Machine-learning estimates, not calculations

formula	method	remark	result
Fm-3m TaC(100) on top of Pm-3m SrTiO3(100)	estimated r2SCAN+rVV10	this method failed a lab check: work of separation	interface separation energy 1.37 J/m2
Cmcm CrB(010) on top of Pnna GeAsSe(001)	estimated r2SCAN+rVV10	this method failed a lab check: work of separation	interface separation energy 2.06 J/m2
Pt3Sn(111)–LiGaO2(010) interface	estimated r2SCAN+rVV10	this method failed a lab check: a work of adhesion's change between two substrates	work of interfacial separation per unit area 1.41 J/m2
I4/mcm CsN3(112) on Pm-3m RbCaF3(110)	estimated r2SCAN+rVV10	-	interface separation energy 0.69 J/m2
Fm-3m ScB12(110) on top of Ibam Ba2ZnBi2(110)	estimated r2SCAN+rVV10	this method failed a lab check: work of separation	interface separation energy 1.58 J/m2
Im-3m W(100) on top of P6_3cm GdInO3(10-10)	estimated r2SCAN+rVV10	this method failed a lab check: work of separation	interface separation energy 3.1 J/m2
Fm-3m Au(100) on top of F-43m BAs(100)	estimated r2SCAN+rVV10	this method failed a lab check: work of separation	interface separation energy 2 J/m2
Pnma YScO3(100) on top of F-43m AlAs(110)	estimated r2SCAN+rVV10	-	interface separation energy 1.92 J/m2
I4/m Nb5Te4(100) on top of Pmn2_1 Ag3AsS4(010)	estimated r2SCAN+rVV10	this method failed a lab check: work of separation	interface separation energy 0.46 J/m2
Fm-3m LaMg3(111) on top of Fm-3m Ir(100)	estimated r2SCAN+rVV10	-	interface separation energy 4.4 J/m2
P6/mmm LaGa2(10-12) on top of Pnma MoGe2(001)	estimated r2SCAN+rVV10	-	interface separation energy 2.47 J/m2
Fm-3m YP(100) on top of P6_422 TaSi2(0001)	estimated r2SCAN+rVV10	-	interface separation energy 2.26 J/m2
I4_1/amd Zr9S2(001) on top of F-43m NdPdBi(100)	estimated r2SCAN+rVV10	this method failed a lab check: work of separation	interface separation energy 2.59 J/m2
Pm-3m BaMoO3(111) on top of C2/m NbSb2(10-1)	estimated r2SCAN+rVV10	-	interface separation energy 2.44 J/m2
P21/c Co2Al9(101) on P63/mmc K3Bi(10-10)	estimated r2SCAN+rVV10	this method failed a lab check: work of separation	interface separation energy 0.97 J/m2
Fm-3m Co2MnGa(110) on top of Pm-3m HoRh(110)	estimated r2SCAN+rVV10	-	interface separation energy 3.39 J/m2
Pnma PdGe(011) on top of Pm-3m CoAl(100)	estimated r2SCAN+rVV10	-	interface separation energy 3.84 J/m2
C2/m TaSb2(001) on top of R-3m Y2C(0001)	estimated r2SCAN+rVV10	-	interface separation energy 2.26 J/m2
Cmcm ScGe(001) on top of Im-3 CoSb3(110)	estimated r2SCAN+rVV10	this method failed a lab check: work of separation	interface separation energy 1.75 J/m2
Fm-3m Co(100) on top of Immm Na2PtO2(001)	estimated r2SCAN+rVV10	this method failed a lab check: work of separation	interface separation energy 1.08 J/m2
F-43m InP(100) on top of Pa-3 FeS2(100)	estimated r2SCAN+rVV10	-	interface separation energy 1.03 J/m2
Fm-3m Co2MnSi(110) on P63/mmc InGaO3(11-20)	estimated r2SCAN+rVV10	this method failed a lab check: work of separation	interface separation energy 1.8 J/m2
P4_2/nmc HfO2(100) on top of P4_2/nmc ZrO2(001)	estimated r2SCAN+rVV10	-	interface separation energy 2.3 J/m2
P-42_1c Pd4Se(001) on top of Cmc2_1 Ca3Ti2O7(100)	estimated r2SCAN+rVV10	this method failed a lab check: work of separation	interface separation energy 1.68 J/m2
Fm-3m NiSi2(110) on top of Pm-3m Ca3PN(110)	estimated r2SCAN+rVV10	this method failed a lab check: work of separation	interface separation energy 1.13 J/m2
I4/mmm In(110) on Pm-3m BaZrO3(110)	estimated r2SCAN+rVV10	this method failed a lab check: work of separation	interface separation energy 0.75 J/m2
P4/nmm LaCuOS(101) on Pnma GeSe(100)	estimated r2SCAN+rVV10	-	interface separation energy 0.71 J/m2
P6/mmm HfB2(10-11) on Immm V3B4(001)	estimated r2SCAN+rVV10	-	interface separation energy 4.64 J/m2
Cmcm NbB(010) on top of Im-3m Na(100)	estimated r2SCAN+rVV10	-	interface separation energy 1.08 J/m2
P4_2/n Nb3Si(100) on top of Im-3m Nb(100)	estimated r2SCAN+rVV10	-	interface separation energy 4.09 J/m2
Pm-3m NdZn(110) on top of Ia-3 Dy2O3(110)	estimated r2SCAN+rVV10	this method failed a lab check: work of separation	interface separation energy 1.82 J/m2
Fm-3m Pt(100) on top of Cmcm ZrGe2(010)	estimated r2SCAN+rVV10	-	interface separation energy 4.52 J/m2